Compound & Method & Valence offset (film less substrate) [eV] \\
\hline
F-43m GaP(110) on P63/mmc MoS2(0001) & ML-r²SCAN+rVV10 with HSE06 band edges & -0.15 \\